{"formula": "TiC(100) with a Pt2Si(101) overlayer", "xc": "ML-r2SCAN+rVV10", "remark": "this method failed a lab check", "work of separation [J/m²]": 2.17}
{"formula": "TiO2(100) (P4_2/mnm) with a Mo3Te4(01-12) overlayer", "xc": "ML-r2SCAN+rVV10", "remark": "this method failed a lab check", "work of separation [J/m²]": 0.32}
{"formula": "BPO4(100) with a CaSe(100) overlayer", "xc": "ML-r2SCAN+rVV10", "remark": "this method failed a lab check", "work of separation [J/m²]": 0.27}
{"formula": "Fm-3m NaCl(110) on I41/amd YVO4(110)", "xc": "ML-r2SCAN+rVV10", "remark": "this method failed a lab check", "work of separation [J/m²]": 0.64}
{"formula": "TeO2(101) with a BaCl2(100) overlayer", "xc": "ML-r2SCAN+rVV10", "remark": "this method failed a lab check", "work of separation [J/m²]": 0.47}
{"formula": "LaN(100) with a Co2Si(001) overlayer, fit 2", "xc": "ML-r2SCAN+rVV10", "remark": "this method failed a lab check", "work of separation [J/m²]": 2.15}
{"formula": "Bi2O2Se(112) with a Zr(10-10) overlayer", "xc": "ML-r2SCAN+rVV10", "remark": "this method failed a lab check", "work of separation [J/m²]": 3.67}
{"formula": "Na2PtO2(010) with a KErS2(0001) overlayer", "xc": "ML-r2SCAN+rVV10", "remark": "this method failed a lab check", "work of separation [J/m²]": 0.41}